Machine-learning estimates, not calculations

- tetragonal zirconium dioxide (ZrO<sub>2</sub>) (P4<sub>2</sub>/nmc), zirconium-vacancy-assisted migration of zirconium-site hafnium, tetragonal, 4- charge state: surrogate HSE06 migration barrier 3.26 eV
- cubic zinc telluride, pair made of a vanadium interstitial defect and sulfur substituting for tellurium: ML-predicted HSE06 (remark: shallow levels aren't counted) donor level (+1/0) above E<sub>v</sub> 1.76 eV
- m-hafnia, V<sub>Hf</sub>–La<sub>Hf</sub> pair: surrogate HSE06 pairing energy for neutral defects (energy cost of separating the pair) 1.35 eV
- 4H-silicon carbide (P6<sub>3</sub>mc), S<sub>Si</sub>–B<sub>Si</sub> pair: ML-predicted HSE06 pairing energy for B<sub>Si</sub><sup>-1</sup> + S<sub>Si</sub><sup>0</sup> -> (B<sub>Si</sub>–S<sub>Si</sub>)<sup>-1</sup> (energy cost of separating the pair) 0.33 eV
- zinc-blende GaSb (F-43m), Mn on Ga's site next to Zn on Ga's site: surrogate HSE06 (remark: shallow levels aren't counted) double acceptor level (-1/-2) below E<sub>c</sub> 0.35 eV
- α-quartz silica, Nb<sub>Si</sub>–Lu<sub>Si</sub> pair: estimated HSE06 pairing energy for Lu<sub>Si</sub><sup>-1</sup> + Nb<sub>Si</sub><sup>0</sup> -> (Lu<sub>Si</sub>–Nb<sub>Si</sub>)<sup>-1</sup> (energy cost of separating the pair) 0.3 eV
- cubic gallium phosphide, pair made of a vanadium interstitial defect and carbon substituting for phosphorus: surrogate HSE06 (remark: shallow levels aren't counted) donor level (+1/0) below E<sub>c</sub> 1.16 eV
- monoclinic gallium(III) oxide, Cu<sub>i</sub>–Sn<sub>Ga</sub> pair: ML-predicted HSE06 (remark: shallow levels aren't counted) triple donor level (+3/+2) above E<sub>v</sub> 1.44 eV
- diamond cubic Si (Fd-3m), Mg on Si's site next to P on Si's site: ML-estimated HSE06 pairing energy for Mg<sub>Si</sub><sup>-1</sup> + P<sub>Si</sub><sup>+1</sup> -> (Mg<sub>Si</sub>–P<sub>Si</sub>)<sup>0</sup> (energy cost of separating the pair) 1.22 eV
- tetragonal hafnium silicate (HfSiO<sub>4</sub>) (I4<sub>1</sub>/amd), pair made of a vanadium interstitial defect and a silicon antisite on the hafnium site: surrogate HSE06 pairing energy for Si<sub>Hf</sub><sup>0</sup> + vanadium<sub>i</sub><sup>+1</sup> -> (Si<sub>Hf</sub>–vanadium<sub>i</sub>)<sup>+1</sup> (energy cost of separating the pair) 2.31 eV
- zinc-blende indium phosphide, N<sub>i</sub>–Sc<sub>In</sub> pair: ML-HSE06 pairing energy for Sc<sub>In</sub><sup>0</sup> + N<sub>i</sub><sup>+1</sup> -> (Sc<sub>In</sub>–N<sub>i</sub>)<sup>+1</sup> (energy cost of separating the pair) 0.4 eV
- zinc-blende gallium arsenide (F-43m), Y<sub>Ga</sub>–Be<sub>Ga</sub> pair: surrogate HSE06 pairing energy for Be<sub>Ga</sub><sup>-1</sup> + Y<sub>Ga</sub><sup>0</sup> -> (Be<sub>Ga</sub>–Y<sub>Ga</sub>)<sup>-1</sup> (energy cost of separating the pair) 0.13 eV
- HfZrO4 (Pc), B on Hf's site next to La on Zr's site, an ordered alloy: estimated HSE06 (remark: shallow levels aren't counted) transition level (0/-2) below E<sub>c</sub> 4.1 eV
- theta-Al2O3 (C2/m), Cl on O's site next to Mg on Al's site: ML-estimated HSE06 pairing energy for Cl<sub>O</sub><sup>+1</sup> + Mg<sub>Al</sub><sup>+1</sup> -> (Cl<sub>O</sub>–Mg<sub>Al</sub>)<sup>+2</sup> (energy cost of separating the pair) 0.65 eV
- diamond (carbon), C<sub>i</sub>–Bi<sub>C</sub> pair: ML-predicted HSE06 pairing energy for Bi<sub>C</sub><sup>+1</sup> + C<sub>i</sub><sup>0</sup> -> (Bi<sub>C</sub>–C<sub>i</sub>)<sup>+1</sup> (energy cost of separating the pair) 2.05 eV
- BN (F-43m), S on N's site next to interstitial F: estimated HSE06 pairing energy for S<sub>N</sub><sup>+1</sup> + F<sub>i</sub><sup>-1</sup> -> (S<sub>N</sub>–F<sub>i</sub>)<sup>0</sup> (energy cost of separating the pair) 1.1 eV